rocksalt magnesium telluride(331); ML-r²SCAN+D4; ionization potential 5.2 eV